Surrogate-model predictions for possibly hypothetical materials:

With ML-HSE06 with spin–orbit coupling, we obtain for GaAs0.625P0.375/Al0.875Ga0.125As on Si0.09375Ge0.90625(110) (remark: this method failed a lab check) an E_v(GaAs0.625P0.375) - E_v(Al0.875Ga0.125As) of 0.36 eV.
With ML-HSE06 with spin–orbit coupling, we obtain for the junction between CdSe1−xTex (x = 0.75) and HgxMg1−xTe (x = 0.5625), strained to CdTe (110) (remark: this method failed a lab check) an E_v(CdSe0.25Te0.75) - E_v(Hg0.5625Mg0.4375Te) of -0.08 eV.
Calculations on Zn0.875Mg0.125Se/AlAs on GaAs(110) with ML-HSE06 with spin–orbit coupling (remark: this method failed a lab check) yield an E_v(Zn0.875Mg0.125Se) - E_v(AlAs) of -0.62 eV.
Calculations on the junction between In0.25Ga0.75As0.75Sb0.25 and AlAs1−xSbx (x = 0.625), strained to InP (001) with ML-HSE06 with spin–orbit coupling (remark: this method failed a lab check) yield an E_v(In0.25Ga0.75As0.75Sb0.25) - E_v(AlAs0.375Sb0.625) of 0.16 eV.
With ML-HSE06 with spin–orbit coupling, we obtain for the junction between CdxMg1−xSe (x = 0.0625) and GaSb, strained to InAs (001) (remark: this method failed a lab check) an E_v(Cd0.0625Mg0.9375Se) - E_v(GaSb) of -2.22 eV.
With ML-HSE06 with spin–orbit coupling, we obtain for the junction between In0.1875Al0.8125As0.125P0.875 and MgS1−xSex (x = 0.5), strained to GaAs (110) (remark: this method failed a lab check) an E_v(In0.1875Al0.8125As0.125P0.875) - E_v(MgS0.5Se0.5) of 1.46 eV.
Calculations on Si0.3125Ge0.6875/GaAs0.6875Sb0.3125 on Ge(110) with ML-HSE06 with spin–orbit coupling (remark: this method failed a lab check) yield an E_v(Si0.3125Ge0.6875) - E_v(GaAs0.6875Sb0.3125) of -0.10 eV.
With ML-HSE06 with spin–orbit coupling, we obtain for In0.1875Al0.8125As0.9375P0.0625/Cd0.4375Mg0.5625Se on GaAs(001) (remark: this method failed a lab check) an E_v(In0.1875Al0.8125As0.9375P0.0625) - E_v(Cd0.4375Mg0.5625Se) of 0.90 eV.
With ML-HSE06 with spin–orbit coupling, we obtain for the junction between AlAs1−xSbx (x = 0.6875) and In0.3125Al0.3125Ga0.375As, strained to ZnSe (001) (remark: this method failed a lab check) an E_v(AlAs0.3125Sb0.6875) - E_v(In0.3125Al0.3125Ga0.375As) of 0.51 eV.
Calculations on the junction between InAs1−xPx (x = 0.75) and InP1−xSbx (x = 0.25), strained to GaSb (001) with ML-HSE06 with spin–orbit coupling (remark: this method failed a lab check) yield an E_v(InAs0.25P0.75) - E_v(InP0.75Sb0.25) of -0.22 eV.
Calculations on the junction between AlAs and GaAs1−xSbx (x = 0.125), strained to Si0.875Ge0.125 (001) with ML-HSE06 with spin–orbit coupling (remark: this method failed a lab check) yield an E_v(AlAs) - E_v(GaAs0.875Sb0.125) of -0.82 eV.
Calculations on Ge0.875Sn0.125/Si0.90625Ge0.09375 on Si0.5Ge0.5(001) with ML-HSE06 with spin–orbit coupling (remark: this method failed a lab check) yield an E_v(Ge0.875Sn0.125) - E_v(Si0.90625Ge0.09375) of 1.00 eV.
Calculations on the junction between InxGa1−xP (x = 0.0625) and GaAs1−xSbx (x = 0.375), strained to InP (001) with ML-HSE06 with spin–orbit coupling (remark: this method failed a lab check) yield an E_v(In0.0625Ga0.9375P) - E_v(GaAs0.625Sb0.375) of -0.41 eV.
With ML-HSE06 with spin–orbit coupling, we obtain for the junction between Al0.875Ga0.125As0.5625P0.4375 and InxAl1−xP (x = 0.75), strained to GaAs (001) (remark: this method failed a lab check) an E_v(Al0.875Ga0.125As0.5625P0.4375) - E_v(In0.75Al0.25P) of -0.10 eV.
Calculations on the junction between InAs1−xPx (x = 0.9375) and Al0.6875Ga0.3125As0.5Sb0.5, strained to In0.75Al0.25As (001) with ML-HSE06 with spin–orbit coupling (remark: this method failed a lab check) yield an E_v(InAs0.0625P0.9375) - E_v(Al0.6875Ga0.3125As0.5Sb0.5) of -0.44 eV.
With ML-HSE06 with spin–orbit coupling, we obtain for the junction between GaAs1−xPx (x = 0.25) and AlAs1−xPx (x = 0.125), strained to Ge (110) (remark: this method failed a lab check) an E_v(GaAs0.75P0.25) - E_v(AlAs0.875P0.125) of 0.56 eV.
With ML-HSE06 with spin–orbit coupling, we obtain for the junction between In0.3125Ga0.6875As0.8125Sb0.1875 and In0.375Al0.625As0.75P0.25, strained to Al0.9375Ga0.0625As (110) (remark: this method failed a lab check) an E_v(In0.3125Ga0.6875As0.8125Sb0.1875) - E_v(In0.375Al0.625As0.75P0.25) of 0.76 eV.
Calculations on the junction between GaSb and In0.1875Al0.8125As0.125Sb0.875, strained to InAs (001) with ML-HSE06 with spin–orbit coupling (remark: this method failed a lab check) yield an E_v(GaSb) - E_v(In0.1875Al0.8125As0.125Sb0.875) of 0.39 eV.
With ML-HSE06 with spin–orbit coupling, we obtain for the junction between Si1−xGex (x = 0.28125) and Ge, strained to GaAs (110) (remark: this method failed a lab check) an E_v(Si0.71875Ge0.28125) - E_v(Ge) of -0.45 eV.
Calculations on the junction between In0.375Ga0.625As0.6875Sb0.3125 and CdS1−xSex (x = 0.6875), strained to GaSb (001) with ML-HSE06 with spin–orbit coupling (remark: this method failed a lab check) yield an E_v(In0.375Ga0.625As0.6875Sb0.3125) - E_v(CdS0.3125Se0.6875) of 1.24 eV.
With ML-HSE06 with spin–orbit coupling, we obtain for In0.875Al0.125P/In0.125Ga0.875As on AlAs0.4375Sb0.5625(001) (remark: this method failed a lab check) an E_v(In0.875Al0.125P) - E_v(In0.125Ga0.875As) of -0.58 eV.
Calculations on the junction between In0.3125Al0.625Ga0.0625As and AlAs, strained to InAs (001) with ML-HSE06 with spin–orbit coupling (remark: this method failed a lab check) yield an E_v(In0.3125Al0.625Ga0.0625As) - E_v(AlAs) of 0.10 eV.
With ML-HSE06 with spin–orbit coupling, we obtain for the junction between Al0.625Ga0.375As0.875Sb0.125 and In0.625Ga0.375As0.875P0.125, strained to GaAs (110) (remark: this method failed a lab check) an E_v(Al0.625Ga0.375As0.875Sb0.125) - E_v(In0.625Ga0.375As0.875P0.125) of -0.28 eV.
Calculations on the junction between Ge and In0.1875Al0.0625Ga0.75As0.8125P0.1875, strained to Al0.8125Ga0.1875P (001) with ML-HSE06 with spin–orbit coupling (remark: this method failed a lab check) yield an E_v(Ge) - E_v(In0.1875Al0.0625Ga0.75As0.8125P0.1875) of 0.69 eV.